Estimates, from a fitted model

Columns: ML-estimated workfunction [eV]; ML-estimated incompressibility [GPa]; ML-estimated volume per atom [Å³]; ML-estimated total thermal conductivity [W m⁻¹ K⁻¹]
NiO2: 7.60 75 9.76 61
Zr2Mo5: 3.87 200 17.57 63
Co3Te4: 4.92 73 20.0 2.62
Be3ZnSb2Se7: 5.25 44 22.2 1.42
TiC0.9024N0.0576: 4.27 240 10.52 38.3
Ba2BiOF6 [#9]: 4.76 53 16.96 0.82
Nd3Mn3Sb7: 4.20 61 25.1 7.2
Hf2Ir7: 4.88 300 15.15 46.6
CH6NGeBr3: 4.78 11 16.18 0.96
La0.86Ce0.14B6 [#221]: 2.50 170 10.35 74
CaAl4: 3.65 61 21.1 35.6
W3IrO8: 4.93 250 11.36 6.4
Ga3Re3As10: 4.76 120 18.29 4.23
CaSrAl0.6Ga1.4Ge2N6: 4.48 130 13.24 3.46
Si0.7Ge0.3S2: 5.65 24 23.6 3.60
LiCl3: 5.76 12 22.3 1.31
AgFS2: 5.52 25 19.08 1.00
Te0.06Se0.94: 5.05 16 27.7 0.98
Gd2CoO4 [P4/ncc]: 3.82 140 12.99 2.68
Sr3MgO: 2.74 33 29.7 10.6
La0.07Sr0.93B6: 3.00 160 10.65 21.1
SnH5CO3N2 [#38]: 4.96 21 9.99 1.25
Si2Ge [Fm-3m]: 4.83 90 20.4 57
LiOs6: 4.34 330 13.79 46.6